Estimates for ideal, clean interfaces

Bi2O2S(011) [Pnnm] covered by LaN(100) [Fm-3m] by estimated r2SCAN+rVV10 => interface separation energy 1.11 J/m^2
Ag4SiO4(110) [P4_2/n] covered by ScBO3(10-11) [R-3c] by estimated r2SCAN+rVV10 => interface separation energy 1.26 J/m^2
HfH2(112) [I4/mmm] covered by TaNi3(100) [Pmmn] by estimated r2SCAN+rVV10 => interface separation energy 3.61 J/m^2
SrIn2P2(0001) [P6_3/mmc] covered by MoO2(010) [P2_1/c] by estimated r2SCAN+rVV10 (remark: this method failed a lab check: work of separation) => interface separation energy 1.46 J/m^2
Co(0001) on TaN-ended TaN(0001) (ε-TaN structure) by estimated r2SCAN+rVV10 (remark: this method has passed no lab check, and failed one on pairs that react) => work of interfacial separation per unit area 2.74 J/m^2
Nb2C(100) [Pnma] covered by Li(110) [Im-3m] by estimated r2SCAN+rVV10 => interface separation energy 2.2 J/m^2
Nb3Si2(100) [P4/mbm] covered by AuZn(110) [Pm-3m] by estimated r2SCAN+rVV10 => interface separation energy 3.02 J/m^2
Pb2ZrTiO6(110) [I4mm] [perovskite (100)] covered by LiZnP(110) [F-43m] by estimated r2SCAN+rVV10 => interface separation energy 1.01 J/m^2
Pd3S(001) [Cmcm] covered by Cs(110) [Im-3m] by estimated r2SCAN+rVV10 => interface separation energy 1.29 J/m^2
YNi2(111) [Fd-3m] covered by YGe(010) [Cmcm] by estimated r2SCAN+rVV10 => interface separation energy 2.56 J/m^2
CoPt(101) [P4/mmm] covered by Bi(0001) [R-3m] by estimated r2SCAN+rVV10 => interface separation energy 1.35 J/m^2
Ni3B(001) [Pnma] covered by TbZn(100) [Pm-3m] by estimated r2SCAN+rVV10 => interface separation energy 4.13 J/m^2
Nd2O2Se(0001) [P-3m1] covered by Ti3Se4(10-10) [P6_3/m] by estimated r2SCAN+rVV10 (remark: this method failed a lab check: work of separation) => interface separation energy 1.11 J/m^2
P-4m2 HgCdTe2(112) [zincblende (110)] on P-3m1 SrMg2N2(0001) by estimated r2SCAN+rVV10 => interface separation energy 0.51 J/m^2
P4/nmm InBi(001) on I41/amd Mo2N(001) by estimated r2SCAN+rVV10 => interface separation energy 1.64 J/m^2
C2/m Hf2Te(001) on P-3m1 HfSe2(0001) by estimated r2SCAN+rVV10 (remark: this method failed a lab check: work of separation) => interface separation energy 0.63 J/m^2